Surrogate-model predictions

ML-estimated r²SCAN+rVV10 gives PtGeSe(010) [Pca2₁] on a magnesium selenide (100) [Fm3̄m] substrate a separation work of 0.35 J/m^2.

ML-estimated r²SCAN+rVV10 predicts that niobium phosphide (103) [I4₁md] on a BaB₂Se₆(001) [Cmce] substrate (remark: this method failed a lab check: work of separation) has a separation work of 0.4 J/m^2.

ML-estimated r²SCAN+rVV10 predicts that nickel disilicide (111) [Fm3̄m] on a gallium arsenate (0001) [P3₁21] substrate (remark: this method failed a lab check: work of separation) has a separation work of 1.53 J/m^2.

ML-estimated r²SCAN+rVV10 gives Pm-3m NiAl(110) on Ibam SiSe2(010) (remark: this method failed a lab check: work of separation) a separation work of 0.35 J/m^2.

ML-estimated r²SCAN+rVV10 gives Pnma LaFeO3(100) on Pnma Sb2S3(100) a separation work of 0.54 J/m^2.

ML-estimated r²SCAN+rVV10 gives ditungsten boride (211) [I4/mcm] on a nickel(II) sulfide (112̄0) [R3m] substrate a separation work of 3.26 J/m^2.

ML-estimated r²SCAN+rVV10 predicts that P6/mmm BaAg5(0001) on R-3m PtTe(0001) has a separation work of 1.14 J/m^2.

ML-estimated r²SCAN+rVV10 gives a platinum(111)/Ta-terminated ditantalum boride (001) stack (remark: this method has passed no lab check, and failed one on pairs that react) an ideal work of separation (W_sep) of 6.01 J/m^2.

ML-estimated r²SCAN+rVV10 predicts that a potassium(110)/tungsten disilicide (110) stack (remark: this method has passed no lab check, and failed one on pairs that react) has an ideal work of separation (W_sep) of 1.03 J/m^2.

ML-estimated r²SCAN+rVV10 gives Ti₃Se₄(101̄0) [P6₃/m] on a phosphorus pentoxide (100) [Pnma] substrate (remark: this method failed a lab check: work of separation) a separation work of 0.77 J/m^2.

ML-estimated r²SCAN+rVV10 predicts that lithium bromide (100) [Fm3̄m] on an InGa₃N₄(010) [Cm] [wurtzite (11-20)] substrate has a separation work of 1.24 J/m^2.

ML-estimated r²SCAN+rVV10 gives Ba₃SnO(110) [Pm3̄m] on a magnesium(101̄0) [P6₃/mmc] substrate a separation work of 0.84 J/m^2.

ML-estimated r²SCAN+rVV10 predicts that thallium bromide (110) [Pm3̄m] on a lanthanum niobate (110) [C2/c] substrate has a separation work of 0.67 J/m^2.

ML-estimated r²SCAN+rVV10 gives pentatitanium trisilicide (101̄0) [P6₃/mcm] on a scandium dodecaboride (110) [Fm3̄m] substrate a separation work of 5.2 J/m^2.

ML-estimated r²SCAN+rVV10 gives bismuth telluride (0001) [R3̄m] on a strontium oxide (100) [Fm3̄m] substrate a separation work of 0.36 J/m^2.

ML-estimated r²SCAN+rVV10 predicts that Pd₃B(001) [Pnma] on a tantalum monoboride (111) [Cmcm] substrate has a separation work of 4.13 J/m^2.